Surrogate-model predictions (not calculations)

[ML-DFT-r2SCAN] monoclinic HgIrF₆·2H₂O in P2₁/c, no. 14: hole effective mass = 13 mₑ
[ML-r²SCAN+rVV10] hexagonal Rb₂PbZrS₄ in P-62c, no. 190: hole effective mass = 0.6 mₑ
[ML-DFT-r2SCAN] Ba4PbZr3O12 in Im-3m: hole effective mass = 2.1 mₑ
[ML-r²SCAN+rVV10] Ra2HgO2Br2 in C2/m: hole effective mass = 4 mₑ
[ML-r²SCAN+U] Cu2Fe2Si4O13 in P21/m: hole effective mass = 12 mₑ
[ML-r²SCAN+U] Gd3ScO6 in Cmc21: hole effective mass = 3.0 mₑ
[ML-r²SCAN+rVV10] monoclinic AgBi₂Se₃Cl in P2₁/m, no. 11: hole effective mass = 0.6 mₑ
[ML-r²SCAN+U] triclinic TiIn₂CrO₆ in P1, no. 1: hole effective mass = 5 mₑ
[ML-DFT-r2SCAN] tetragonal Fr₆Sr₇Zn₆F₃₂ in I4/mmm, no. 139: hole effective mass = 3 mₑ
[ML-DFT-r2SCAN] ErBi2O4Br in P4/mmm: hole effective mass = 1.0 mₑ
[ML-DFT-r2SCAN] orthorhombic KNb₃O₆(ZrO₃)₂ in Pbcm, no. 57: hole effective mass = 5 mₑ
[ML-DFT-r2SCAN] orthorhombic CsSn₂Nb₃O₁₀ in Pmc2₁, no. 26: hole effective mass = 2.2 mₑ
[ML-r²SCAN+rVV10] orthorhombic Cs₄SnU₃S₁₂ in Pbcm, no. 57: hole effective mass = 2.0 mₑ
[ML-r²SCAN+U] monoclinic Cu₁₆FeIn₇O₃₂ in C2, no. 5: hole effective mass = 4 mₑ
[ML-r²SCAN+rVV10] cubic Cs₂SnCl₆ in Fm-3m, no. 225: hole effective mass = 2.6 mₑ
[ML-DFT-r2SCAN] monoclinic Sr₂SnO₂S₂ in C2/m, no. 12: hole effective mass = 1.3 mₑ
[ML-r²SCAN+rVV10] orthorhombic Ba₅GeSb₂ in Pnma, no. 62: hole effective mass = 1.3 mₑ
[ML-DFT-r2SCAN] SrAc2B5ClO7F8 in Pmma: hole effective mass = 4 mₑ
[ML-r²SCAN+U] triclinic MnNb₃(PO₄)₆ in P1, no. 1: hole effective mass = 14 mₑ
[ML-DFT-r2SCAN] monoclinic RbGdCuO₃ in C2/m, no. 12: hole effective mass = 1.0 mₑ
[ML-r²SCAN+rVV10] rhombohedral ZrO(C₂O₄) in R-3m, no. 166: hole effective mass = 1.9 mₑ
[ML-DFT-r2SCAN] tetragonal Rb₂CuPtH₆ in I4/mmm, no. 139: hole effective mass = 0.9 mₑ
[ML-r²SCAN+rVV10] monoclinic Er₃LuV₄O₁₄ in C2/m, no. 12: hole effective mass = 5 mₑ
[ML-r²SCAN+rVV10] monoclinic BaSeO₂ in C2/c, no. 15: hole effective mass = 2.1 mₑ
[ML-r²SCAN+rVV10] triclinic Fr₄Cs₇RbMg₄Br₂₀ in P-1, no. 2: hole effective mass = 8 mₑ
[ML-r²SCAN+rVV10] rhombohedral Gd₁₅Ag₃Se₈S₁₆ in R3m, no. 160: hole effective mass = 1.4 mₑ
[ML-r²SCAN+U] Ba3ErScNi5O11 in C2: hole effective mass = 4 mₑ
[ML-r²SCAN+U] monoclinic Li₈CrGaF₁₄ in Cc, no. 9: hole effective mass = 44 mₑ
[ML-r²SCAN+rVV10] monoclinic Ba₆OSe₃S₂ in C2/m, no. 12: hole effective mass = 1.1 mₑ
[ML-r²SCAN+rVV10] CsAsS2 in Pbca: hole effective mass = 2.8 mₑ
[ML-r²SCAN+rVV10] monoclinic K₃Ca₂PaTe₆ in C2/m, no. 12: hole effective mass = 2.0 mₑ
[ML-DFT-r2SCAN] monoclinic MgIn₂GaF₈ in P2/m, no. 10: hole effective mass = 3 mₑ